Estimated by a model fitted to DFT

Mo3Al2C(100)/Zr2Si(001) interface by estimated r2SCAN+rVV10 → ideal work of separation (W_sep) 4.87 J m-2
I41/amd WB(001) on R-3m Ba2PCl(10-14) by estimated r2SCAN+rVV10 (remark: this method failed a lab check: work of separation) → ideal work of separation (W_sep) 1.41 J m-2
CaHI(001)/GaAs(100) interface by estimated r2SCAN+rVV10 → ideal work of separation (W_sep) 0.32 J m-2
Pd16S7(110)/HgPo(110) interface by estimated r2SCAN+rVV10 → ideal work of separation (W_sep) 2.11 J m-2
VIr3(111)/rhombohedral MoS2(0001) interface by estimated r2SCAN+rVV10 (remark: this method failed a lab check: work of separation) → ideal work of separation (W_sep) 1.68 J m-2
HoAs(100)/WN(0001) interface by estimated r2SCAN+rVV10 → ideal work of separation (W_sep) 3.02 J m-2
Ga(010)/Mo-ended Mo3Si(001) (A15 structure) by estimated r2SCAN+rVV10 (remark: this method has passed no lab check, and failed one on pairs that react) → separation work 3.61 J m-2
HgPo(110)/Ti2C(100) interface by estimated r2SCAN+rVV10 → ideal work of separation (W_sep) 2.17 J m-2
TaS2(0001)/Hf3Ge2(110) interface by estimated r2SCAN+rVV10 → ideal work of separation (W_sep) 2 J m-2
YZn(110)/ScSb(100) interface by estimated r2SCAN+rVV10 → ideal work of separation (W_sep) 1.66 J m-2
YAlO3(100)/TbNiSb(110) interface by estimated r2SCAN+rVV10 → ideal work of separation (W_sep) 1.45 J m-2
InTe(110)/CuInO2(01-12) interface by estimated r2SCAN+rVV10 (remark: this method failed a lab check: work of separation) → ideal work of separation (W_sep) 0.87 J m-2
Cmc21 Al4CO4(110) on Fm-3m HfO2(111) by estimated r2SCAN+rVV10 → ideal work of separation (W_sep) 1.33 J m-2
ScSe(100)/YGe(001) interface by estimated r2SCAN+rVV10 → ideal work of separation (W_sep) 1 J m-2
Pnma Ru4Si3(001) on Pmc21 AlGaN2(100) [wurtzite (11-20)] by estimated r2SCAN+rVV10 (remark: this method failed a lab check: work of separation) → ideal work of separation (W_sep) 2.3 J m-2
I4/mcm Ta2B(001) on P63cm GdInO3(10-10) by estimated r2SCAN+rVV10 (remark: this method failed a lab check: work of separation) → ideal work of separation (W_sep) 2.56 J m-2
PtSi(101)/Mg(0001) interface by estimated r2SCAN+rVV10 → ideal work of separation (W_sep) 2.49 J m-2
Hf3Si2(100)/Ru(10-11) interface by estimated r2SCAN+rVV10 → ideal work of separation (W_sep) 4.76 J m-2
Fm-3m HfN(100) on Pmc21 ScAlN2(010) [wurtzite (10-10)] by estimated r2SCAN+rVV10 (remark: this method failed a lab check: work of separation) → ideal work of separation (W_sep) 1.95 J m-2
hexagonal Co(10-10)/monoclinic MoO2(010) interface by estimated r2SCAN+rVV10 → ideal work of separation (W_sep) 1.97 J m-2
W2C(101)/CaSO4(100) interface by estimated r2SCAN+rVV10 (remark: this method failed a lab check: work of separation) → ideal work of separation (W_sep) 1 J m-2
Al(111)/LaScO3(100) (orthorhombic perovskite structure) by estimated r2SCAN+rVV10 (remark: this method failed a lab check: a work of adhesion's change between two substrates) → separation work 1.27 J m-2
AlGaAs2(100) [zincblende (110)]/InS(100) interface by estimated r2SCAN+rVV10 → ideal work of separation (W_sep) 1.04 J m-2
AlP(100)/NaHoS2(10-14) interface by estimated r2SCAN+rVV10 → ideal work of separation (W_sep) 1.11 J m-2
ScPd3(110)/BiInO3(100) interface by estimated r2SCAN+rVV10 (remark: this method failed a lab check: work of separation) → ideal work of separation (W_sep) 2.28 J m-2
Cmce Ba2PdF6(100) on F-43m CdS(100) by estimated r2SCAN+rVV10 → ideal work of separation (W_sep) 0.7 J m-2
WC(10-10)/SrBi2Ta2O9(100) interface by estimated r2SCAN+rVV10 (remark: this method failed a lab check: work of separation) → ideal work of separation (W_sep) 1.78 J m-2
Im-3m Nb(110) on Pm-3n Nb3Pt(110) by estimated r2SCAN+rVV10 → ideal work of separation (W_sep) 4.48 J m-2
CaS(100)/TlErS2(0001) interface by estimated r2SCAN+rVV10 → ideal work of separation (W_sep) 0.22 J m-2
CoSi(100)/Ti2GaN(0001) interface by estimated r2SCAN+rVV10 → ideal work of separation (W_sep) 4.72 J m-2
Mo(110) on In2O3(01−12) (corundum structure) by estimated r2SCAN+rVV10 (remark: this method failed a lab check: a work of adhesion's change between two substrates) → separation work 3.04 J m-2
NdCd(110)/fcc Co(110) interface by estimated r2SCAN+rVV10 → ideal work of separation (W_sep) 3.22 J m-2